Q: What does ML-r²SCAN give for CaCu2In in P6_3/mmc?
A: The hyperbolic bandwidth is 0.001 eV.